Estimated by a model fitted to DFT

According to surrogate hybrid DFT (HSE06), the V$_{C}$–Na$_{i}$ complex in diamond (C) (remark: shallow levels aren't counted) has an E$_{CBM}$ - E(−/0) of 2.86 eV. At the ML-predicted hybrid DFT (HSE06) level, the V$_{O}$–Cu$_{i}$ complex in monoclinic HfO$_2$ (remark: shallow levels aren't counted) shows an E(+/3+) - E$_{VBM}$ of 3.16 eV. At the ML-hybrid DFT (HSE06) level, the Be$_{W}$–Cu$_{W}$ complex in 2H-WS$_2$ (P6$_3$/mmc, No. 194) (remark: shallow levels aren't counted) shows an E(−/0) - E$_{VBM}$ of 0.21 eV. According to surrogate hybrid DFT (HSE06), the Mg$_{Si}$–Se$_{Si}$ complex in 4H-SiC has a complex binding energy (positive = bound) for neutral defects of 4.31 eV. At the ML-hybrid DFT (HSE06) level, the Te$_{Si}$–Li$_{i}$ complex in Si (remark: shallow levels aren't counted) shows an E(2+/3+) - E$_{VBM}$ of 0.23 eV. At the surrogate hybrid DFT (HSE06) level, the Li$_{i}$–O$_{i}$ complex in beta-Ga$_2$O$_3$ shows a complex binding energy (positive = bound) for neutral defects of 1.56 eV. At the ML-hybrid DFT (HSE06) level, O on P's site next to interstitial Na in zinc-blende GaP (F-43m) shows a complex binding energy (positive = bound) for O$_{P}$′ + Na$_{i}^{•}$ → (O$_{P}$–Na$_{i}$)$^{×}$ of 1.05 eV. At the ML-predicted hybrid DFT (HSE06) level, the C$_{Al}$–W$_{Al}$ complex in sapphire (Al$_2$O$_3$) (remark: shallow levels aren't counted) shows an E(+/2+) - E$_{VBM}$ of 3.89 eV.